Machine-learning estimates, not calculations

orthorhombic InS(100)/tetragonal CdGeAs₂(100) interface
functional: estimated r2SCAN+rVV10
work of separation: 0.4 J/m²

cubic ZrB₁₂(110)/pyrochlore Gd₂Sn₂O₇(110) interface
functional: estimated r2SCAN+rVV10
remark: this method failed a lab check: work of separation
work of separation: 2 J/m²

I4/mcm CuAl2(110) on Fd-3m YPt2(111)
functional: estimated r2SCAN+rVV10
work of separation: 3.6 J/m²

fcc Cu(110)/tetragonal BaNb₇O₉(001) interface
functional: estimated r2SCAN+rVV10
work of separation: 1.4 J/m²

Pm-3m BaSnO3(110) on Fm-3m NaCl(110)
functional: estimated r2SCAN+rVV10
work of separation: 1 J/m²

TiSi₂(010) [Fddd]/rhombohedral BiI₃(01-12) interface
functional: estimated r2SCAN+rVV10
remark: this method failed a lab check: work of separation
work of separation: 0.9 J/m²

TiAl(101)/B-terminated VB₂(0001) (aluminium diboride structure) interface
functional: estimated r2SCAN+rVV10
remark: this method has passed no lab check, and failed one on pairs that react
work of separation: 4.9 J/m²

hexagonal MnSb(10-10)/monoclinic As₂S₃(010) interface
functional: estimated r2SCAN+rVV10
remark: this method failed a lab check: work of separation
work of separation: 0.8 J/m²

tetragonal BaNb₇O₉(001)/tetragonal AlGaAs₂(100) [zincblende (110)] interface
functional: estimated r2SCAN+rVV10
remark: this method failed a lab check: work of separation
work of separation: 0.7 J/m²

cubic BaO(100)/tetragonal Sr₄P₂O(001) interface
functional: estimated r2SCAN+rVV10
work of separation: 0.7 J/m²

cubic FeRh(111)/A15 Nb₃Te(111) interface
functional: estimated r2SCAN+rVV10
work of separation: 4.4 J/m²

cubic Nb₃Sn(100)/orthorhombic Sc₂S₃(001) interface
functional: estimated r2SCAN+rVV10
remark: this method failed a lab check: work of separation
work of separation: 1.9 J/m²